Surrogate-model predictions

[surrogate r2SCAN+rVV10] Pm-3m TiIr3(100) on Pnma ZrPtGe(001): ideal work of separation (W_sep) = 4.73 J/m²
[surrogate r2SCAN+rVV10] Pnma PdSi (101)/I4/mmm Sr4P2O (001) (remark: this method failed a lab check: work of separation): ideal work of separation (W_sep) = 1.27 J/m²